In place of calculations or measurements, all entries below give a machine-learned model's estimate of what the named method would yield. Some random noise has been added.

The ML-estimated r2SCAN+rVV10 value of the work of separation (relaxed separated slabs minus the joined interface, per unit area, with the impurity on its preferred side) for an interface holding O at an areal density of 9.8 nm^-2 between Mo(110) and Mo-terminated Mo2B(001) (CuAl2 type) (remark: this method has passed no lab check, and failed one on pairs that react) is about 3.5 J/m².
For the Ni(111)/N-terminated Ta2N(-12-11) (ε-Fe2N type) junction incorporating 2.0e14 atoms/cm² of Cr (remark: this method has passed no lab check, and failed one on pairs that react), the ML-estimated r2SCAN+rVV10 relaxed separation energy per unit area is about 3.59 J/m².
Density functional theory with ML-estimated HSE06 hybrid DFT puts the interstitial detachment energy (cost of moving the added interstitial far from the cluster, all species neutral) for the complex formed when a single Cl interstitial joins a vacant site bordered by four Mg in substitutional positions in diamond-cubic germanium at about 5.6 eV.
The binding energy Eb (energy released on pairing) for neutral pair from neutral constituents for F at an interstitial site paired with Se on the Si site (Fᵢ–Se_Si) in zinc-blende SiGe (F-43m, #216, alloy with ordered site occupancy), according to ML-estimated HSE06 hybrid DFT, is about 1.8 eV.
